Estimates from a network trained on simulations for known or invented materials (not first-principles results):

Compound	Space group	Method	Remark	Predicted band gap E_g [eV]
Ru11ReO47Br	P1	ML-DD-r2SCANH with spin-orbit coupling	-	4.06
Na2NdHWO5	C2/m	ML-DFT-HSE06	4f levels left out	4.67
AgTiP2S6	C2	ML-DFT-HSE06	-	1.78
RbGeSiP3	Cm	ML-DFT-HSE06	-	0.73
Ag3W3S9(AsS4)	R-3m	ML-DFT-HSE06	-	1.51
ZnGa2SiAs4	C2	ML-DFT-HSE06	-	1.65
Ba4Sr7CaSb8	P21	ML-DFT-HSE06	-	1.44
Ba3Cr2Ge6O12	Pbcm	ML-GW (G₀W₀@r2SCAN)	-	2.81
Ga(C2N3)(CN2)	Pnma	ML-DFT-HSE06	-	3.48
K3RbNa2As2	P3m1	ML-DFT-HSE06	-	0.72
Ba2MgNbO6	Fm-3m	ML-DFT-HSE06	-	0.00
Rb2AgCaCl5	Cmc2_1	ML-DFT-HSE06	-	4.57
Ba3AlO4F	Pnma	ML-DFT-HSE06	-	5.82
Rb2SnS3	C2/m	ML-PBE0	-	4.04
Y3Sc2BiSe9	I-42d	ML-evGW0	-	2.32
BeTlSbBr2Cl4	Pc	ML-DD-RSH-CAM with spin-orbit coupling	-	4.79